ML-r2SCAN meta-GGA predicts that amorphous Ta68Mg21Hf11 oxide (remark: a learned potential made the glass) has an ε$_{s}$ of 17.
ML-r2SCAN meta-GGA gives amorphous tantalum scandium lanthanum oxide (Ta$_{0.78}$Sc$_{0.13}$La$_{0.09}$O$_{2.28}$) (remark: a learned potential made the glass) an ε$_{s}$ of 19.
ML-r2SCAN meta-GGA gives amorphous Cr63Si37 oxide (remark: a learned potential made the glass) an ε$_{s}$ of 8.
ML-r2SCAN meta-GGA gives a-SiLaON (33.5 at.% Si, 5.9 at.% La, 30.3 at.% O and 30.3 at.% N) (remark: a learned potential made the glass) an ε$_{s}$ of 10.
ML-r2SCAN meta-GGA predicts that a-SiLaBON (26.8 at.% Si, 5.8 at.% La, 3.6 at.% B, 56.2 at.% O and 7.7 at.% N) (remark: a learned potential made the glass) has an ε$_{s}$ of 7.2.
ML-r2SCAN meta-GGA gives amorphous Zr41La35Sc24 oxide (remark: a learned potential made the glass) an ε$_{s}$ of 24.
ML-r2SCAN meta-GGA gives amorphous Al84Si16 oxynitride with 32% N (remark: a learned potential made the glass) an ε$_{s}$ of 9.
ML-r2SCAN meta-GGA predicts that a-Se-Si-Sb-As (26 at.% Si, 17 at.% Sb and 6 at.% As, balance Se) (remark: a learned potential made the glass) has an ε$_{s}$ of 10.
ML-r2SCAN meta-GGA predicts that amorphous tantalum lead niobium oxide (Pb/(Ta+Pb+Nb) = 0.21, Nb/(Ta+Pb+Nb) = 0.13) (remark: a learned potential made the glass) has an ε$_{s}$ of 21.
ML-r2SCAN meta-GGA predicts that amorphous hafnium aluminum magnesium oxide (Al/(Hf+Al+Mg) = 0.3, Mg/(Hf+Al+Mg) = 0.2) (remark: a learned potential made the glass) has an ε$_{s}$ of 15.
ML-r2SCAN meta-GGA gives a-SiBAlON (31.5 at.% Si, 5.7 at.% B, 3.2 at.% Al, 26.2 at.% O and 33.4 at.% N) (remark: a learned potential made the glass) an ε$_{s}$ of 6.4.
ML-r2SCAN meta-GGA predicts that amorphous tantalum lanthanum oxide (Ta$_{0.82}$La$_{0.18}$O$_{2.32}$) (remark: a learned potential made the glass) has an ε$_{s}$ of 20.
ML-r2SCAN meta-GGA gives amorphous hafnium tantalum aluminum oxide (Ta/(Hf+Ta+Al) = 0.2, Al/(Hf+Ta+Al) = 0.08) (remark: a learned potential made the glass) an ε$_{s}$ of 18.
ML-r2SCAN meta-GGA predicts that W-Mg amorphous alloy (48 at.% Mg, balance W, density 2.775 g/cm³) (remark: a learned potential made the glass) has an ε$_{s}$ of 17.
ML-r2SCAN meta-GGA gives amorphous bismuth boron zirconium oxide (B/(Bi+B+Zr) = 0.32, Zr/(Bi+B+Zr) = 0.18) (remark: a learned potential made the glass) an ε$_{s}$ of 20.
ML-r2SCAN meta-GGA predicts that amorphous scandium niobium barium oxide (Nb/(Sc+Nb+Ba) = 0.3, Ba/(Sc+Nb+Ba) = 0.09) (remark: a learned potential made the glass) has an ε$_{s}$ of 21.
ML-r2SCAN meta-GGA predicts that amorphous tin silicon aluminum oxide (Si/(Sn+Si+Al) = 0.29, Al/(Sn+Si+Al) = 0.26) (remark: a learned potential made the glass) has an ε$_{s}$ of 10.
ML-r2SCAN meta-GGA predicts that amorphous lanthanum silicon oxide (La$_{0.86}$Si$_{0.14}$O$_{1.57}$) (remark: a learned potential made the glass) has an ε$_{s}$ of 24.
ML-r2SCAN meta-GGA gives a-Se-Zr (17 at.% Zr, balance Se) (remark: a learned potential made the glass) an ε$_{s}$ of 12.
ML-r2SCAN meta-GGA predicts that amorphous Si59P41 at 2.617 g/cm³ (remark: a learned potential made the glass) has an ε$_{s}$ of 17.
ML-r2SCAN meta-GGA predicts that amorphous Zr56Hf31As13 oxide (remark: a learned potential made the glass) has an ε$_{s}$ of 20.
ML-r2SCAN meta-GGA predicts that amorphous phosphorus titanium silicon tungsten oxide (Ti/(P+Ti+Si+W) = 0.26, Si/(P+Ti+Si+W) = 0.13, W/(P+Ti+Si+W) = 0.08) (remark: a learned potential made the glass) has an ε$_{s}$ of 9.
ML-r2SCAN meta-GGA predicts that amorphous hafnium titanium aluminum yttrium oxide (Ti/(Hf+Ti+Al+Y) = 0.3, Al/(Hf+Ti+Al+Y) = 0.13, Y/(Hf+Ti+Al+Y) = 0.13) (remark: a learned potential made the glass) has an ε$_{s}$ of 20.
ML-r2SCAN meta-GGA predicts that amorphous As66Al27Mg7 oxide (remark: a learned potential made the glass) has an ε$_{s}$ of 8.